At the ML-r²SCAN+rVV10 with HSE06 band edges level, I-42d AgAlTe2(110)/I4/mmm XeF2(110) shows a valence offset (film less substrate) of 2.0 eV.
According to ML-r²SCAN+rVV10, non-crystalline SiO2-B2O3-GeO2-SrO (molar ratio 57.6:13:22.6:6.8) (remark: a learned potential made the glass) has a Young's modulus of 50 GPa.
According to ML-r2SCAN meta-GGA, Na2Gd2LuAgO6 (space group P63/mmc, hexagonal) (remark: without LO-TO splitting) has a highest zone-center phonon of 631 cm-1.
According to ML-r2SCAN meta-GGA, LaPtBe (space group Cmcm, orthorhombic) has a plasma energy in r2SCAN of 4.4 eV.
At the ML-HSE06 hybrid DFT level, Rb2ZnHgSbAs (space group R3m) shows a predicted band gap of 0.3 eV.
At the ML-HSE06 hybrid DFT level, S-site Hg in SrIn2S4 (space group Fddd, orthorhombic) (remark: further charges may be stable) shows a transition level above valence band (0/-1) of 2.9 eV.
At the ML model of the study of a defect (r²SCAN, against HSE06's band edges, with one trapped carrier's self-interaction removed) level, Ca-site Li in Ca3SnSe4 (space group Cmmm, orthorhombic) (remark: further charges may be stable) shows a defect's formation energy in mid-gap, under the growth that favours it of -0.6 eV.
According to ML-r2SCAN meta-GGA, HfGe2 on GaSb(110) has an interface energy of 0.8 J/m².